Crystal, Space group, System, Method, E_form [eV]
Gd12ZrTiSi10, P4/nmm, "neutral Si vacancy (V_Si), Si-rich conditions", ML-r2SCAN meta-GGA, 2.30
NdNiSb2, Cmcm, "neutral Ni vacancy, Ni-rich", ML-r2SCAN meta-GGA, 0.56
Ca5Cu5Ge4C6O30, P21/m, "neutral C vacancy (V_C), C-rich conditions", ML-r2SCAN meta-GGA, 6.16
Pr12MgNi6, Im-3, "neutral Pr vacancy, Pr-rich", ML-r2SCAN meta-GGA, 1.60
Sc2Cd8TeSe10, P21, "neutral Se vacancy, Se-rich", ML-r2SCAN+rVV10, 2.90
SrNd2Os3Si9, Fmm2, "neutral Si vacancy (V_Si), Si-rich conditions", ML-r2SCAN meta-GGA, 1.82
Li5La2Ag5S8, C2/m, "neutral Ag vacancy (V_Ag), Ag-rich conditions", ML-r2SCAN meta-GGA, 0.75
GeO2, P3121, "neutral Ge vacancy (V_Ge), Ge-rich conditions", ML-r2SCAN meta-GGA, 10.58